Surrogate-model predictions

Q: What does surrogate r2SCAN+rVV10 give for Ni(111) on LaAlO3(10−10) (rhombohedral perovskite structure) (remark: this method failed a lab check: a work of adhesion's change between two substrates)?
A: The interfacial cleavage energy is 1.34 J/m².

Task: estimate the surrogate r2SCAN+rVV10 result for rutile-type ruthenium dioxide (100) on face-centered cubic gold(100).
Answer: work of separation (WoS) 1.03 J/m²

Q: What does surrogate r2SCAN+rVV10 give for cubic nickel monoaluminide (110) on trigonal silica(011̄1) (remark: this method failed a lab check: work of separation)?
A: The work of separation (WoS) is 1.56 J/m².

Task: estimate the surrogate r2SCAN+rVV10 result for I-42d MgSiAs2(101) on Pbca PdSe2(001).
Answer: work of separation (WoS) 0.58 J/m²

Q: What does surrogate r2SCAN+rVV10 give for anti-K2NiF4-type Ca₄P₂O(110) on ilmenite-type calcium stannate (011̄2)?
A: The work of separation (WoS) is 1.12 J/m².

Task: estimate the surrogate r2SCAN+rVV10 result for α-NaFeO2-type potassium bismuth sulfide (101̄4) on cubic ScNiSb(110).
Answer: work of separation (WoS) 1.06 J/m²

Q: What does surrogate r2SCAN+rVV10 give for face-centered cubic thorium(100) on α-Ti₂Se(110)?
A: The work of separation (WoS) is 2.69 J/m².

Q: What does surrogate r2SCAN+rVV10 give for trigonal silica(011̄1) on rhombohedral RbLuO₂(101̄4)?
A: The work of separation (WoS) is 0.99 J/m².